Surrogate-model predictions

Compound & Space group & System & Theory & Remark & Result \\
\hline
rock-salt magnesium oxide & Fm-3m, No. 225 & migration of the antimony interstitial, q = +3 & ML-predicted DFT (r2SCAN) & - & migration barrier 2.17 eV \\
β-silicon nitride & - & nearest-neighbor In_Si–V_Si pair & ML-estimated hybrid DFT (HSE06) & shallow levels aren't counted & charge-state transition level (4−/3−) referenced to the VBM 3.58 eV \\
La2O3 & P-3m1 & Re migration by the interstitial mechanism, hexagonal, charge +2 & ML-hybrid DFT (HSE06) & - & migration barrier 1.91 eV \\
zinc-blende gallium arsenide & F-43m, No. 216 & nearest-neighbor Sn_Ga–Fe_i pair & ML-hybrid DFT (HSE06) & - & complex binding energy for (Sn_Ga-Fe_i)^{+} formed from Sn_Ga^{+} + Fe_i^{0} (positive = bound) 0.01 eV \\
α-germanium & - & nearest-neighbor Cl_Ge–P_Ge pair & estimated hybrid DFT (HSE06) & - & complex binding energy for Fermi level at the conduction band minimum (positive = bound) 1.29 eV \\
m-zirconia & - & nearest-neighbor Mg_Zr–O_i pair & surrogate hybrid DFT (HSE06) & shallow levels aren't counted & charge-state transition level (2−/0) referenced to the VBM 1.75 eV \\
hafnium silicate & I41/amd, No. 141 & nearest-neighbor Sn_Si–Ti_Si pair & ML-estimated hybrid DFT (HSE06) & - & complex binding energy for Fermi level at the valence band maximum (positive = bound) -0.12 eV \\
diamond cubic silicon & - & nearest-neighbor Li_i–Li_i pair & ML-predicted hybrid DFT (HSE06) & - & complex binding energy for (Li_i-Li_i)^{2+} formed from Li_i^{+} + Li_i^{+} (positive = bound) -0.39 eV \\
cassiterite (tin dioxide) & - & nearest-neighbor Mg_Sn–P_Sn pair & ML-estimated hybrid DFT (HSE06) & - & complex binding energy for (Mg_Sn-P_Sn)^{+} formed from Mg_Sn^{0} + P_Sn^{+} (positive = bound) 0.97 eV \\
wurtzite gallium nitride & - & nearest-neighbor Cd_Ga–Se_N pair & estimated hybrid DFT (HSE06) & - & complex binding energy for Fermi level at the conduction band minimum (positive = bound) 0.56 eV \\
zinc-blende indium phosphide & F-43m, No. 216 & nearest-neighbor B_In–Ga_P pair & ML-estimated hybrid DFT (HSE06) & shallow levels aren't counted & charge-state transition level (2−/−) under the CBM 0.1 eV \\
α-calcium fluoride & - & nearest-neighbor W_Ca–V_F pair & estimated hybrid DFT (HSE06) & - & complex binding energy for neutral defects (positive = bound) 1.17 eV \\
3C-silicon carbide & - & nearest-neighbor Be_Si–Co_Si pair & surrogate hybrid DFT (HSE06) & shallow levels aren't counted & charge-state transition level (2−/−) referenced to the VBM 1.74 eV \\
theta-alumina & - & nearest-neighbor Ga_Al–Cr_i pair & ML-predicted hybrid DFT (HSE06) & - & complex binding energy for (Ga_Al-Cr_i)^{0} formed from Ga_Al^{0} + Cr_i^{0} (positive = bound) 0.26 eV \\
IGZO & P2/m, No. 10 & nearest-neighbor Be_Zn–Sn_In pair, long-range-ordered alloy & ML-estimated hybrid DFT (HSE06) & shallow levels aren't counted & charge-state transition level (+/2+) referenced to the VBM 0.01 eV \\
hafnium oxide & Pca21, No. 29 & nearest-neighbor Be_Hf–Ta_Hf pair & ML-estimated hybrid DFT (HSE06) & shallow levels aren't counted & charge-state transition level (+/2+) referenced to the VBM 0.74 eV \\
wurtzite beryllium oxide & P63mc, No. 186 & migration of the zirconium interstitial, q = +4 & ML-estimated DFT (r2SCAN) & - & migration barrier 2.84 eV \\
monoclinic gallium oxide & - & nearest-neighbor La_Ga–H_i pair & surrogate hybrid DFT (HSE06) & - & complex binding energy for (La_Ga-H_i)^{2+} formed from La_Ga^{+} + H_i^{+} (positive = bound) -0.06 eV \\
zinc-blende GaP & F-43m & O on P's site next to Zr on Ga's site & ML-estimated hybrid DFT (HSE06) & - & complex binding energy for Fermi level in the middle of the gap (positive = bound) 0.81 eV \\
bixbyite indium oxide & Ia-3, No. 206 & nearest-neighbor Ag_In–Sn_In pair & estimated hybrid DFT (HSE06) & - & complex binding energy for neutral defects (positive = bound) 1.94 eV \\
bulk 2H-molybdenum disulfide & P63/mmc, No. 194 & migration of the chlorine interstitial, q = +1 & ML-DFT (r2SCAN) & - & migration barrier 0.69 eV \\
alpha-SnO & P4/nmm & Ti on Sn's site next to interstitial N & ML-estimated hybrid DFT (HSE06) & - & complex binding energy for neutral defects (positive = bound) 0.38 eV \\
anatase (titanium dioxide) & - & nearest-neighbor Ga_Ti–Re_Ti pair & estimated hybrid DFT (HSE06) & - & complex binding energy for Fermi level in the middle of the gap (positive = bound) 0.45 eV \\
BAs & F-43m & Ta migration by the interstitial mechanism, zinc-blende, charge +1 & ML-predicted DFT (r2SCAN) & - & migration barrier 1.96 eV \\
rhombohedral lanthanum aluminate & R-3c, No. 167 & migration of the hafnium interstitial, q = +2 & ML-predicted DFT (r2SCAN) & - & migration barrier 1.79 eV \\
GeO2 & P42/mnm & Fe migration by the interstitial mechanism, rutile, charge +1 & ML-estimated DFT (r2SCAN) & - & migration barrier 0.38 eV \\
ZnTe & F-43m & Mg on Zn's site next to a vacancy of Te & ML-predicted hybrid DFT (HSE06) & - & complex binding energy for Fermi level in the middle of the gap (positive = bound) 0.35 eV \\
wurtzite aluminum nitride & - & nearest-neighbor Ga_Al–Cl_i pair & surrogate hybrid DFT (HSE06) & - & complex binding energy for (Ga_Al-Cl_i)^{+} formed from Ga_Al^{0} + Cl_i^{+} (positive = bound) 0.12 eV \\
2H-tungsten diselenide & - & nearest-neighbor Cl_Se–Mg_W pair & ML-predicted hybrid DFT (HSE06) & - & complex binding energy for (Cl_Se-Mg_W)^{0} formed from Cl_Se^{+} + Mg_W^{-} (positive = bound) 1.45 eV \\
alpha-quartz silica & P3221, No. 154 & nearest-neighbor B_Si–Sc_Si pair & ML-estimated hybrid DFT (HSE06) & - & complex binding energy for (B_Si-Sc_Si)^{2-} formed from B_Si^{-} + Sc_Si^{-} (positive = bound) -0.81 eV \\
bixbyite scandium oxide & Ia-3, No. 206 & migration of the manganese interstitial, q = +2 & ML-DFT (r2SCAN) & - & migration barrier 1.07 eV \\
wurtzite zinc oxide & - & nearest-neighbor Li_Zn–F_i pair & ML-predicted hybrid DFT (HSE06) & - & complex binding energy for Fermi level in the middle of the gap (positive = bound) 0.02 eV \\